Ga2TeF4 (P21/c, #14) by ML-r²SCAN+rVV10 → vibrational Helmholtz energy A_vib at 600 K -116 meV/atom
Nb3SiFe4 (P4/mmm) by ML-r2SCAN → αs (opaque sample) 41.1 %
PtGa2 (P-62m, #189) by ML-r2SCAN → hyperbolic spectral bandwidth Δ(ħω) 0.000 eV
SrPt2Sc3 (P6/mmm, #191) by ML-r2SCAN → minimum unscreened plasma energy over polarizations 2.33 eV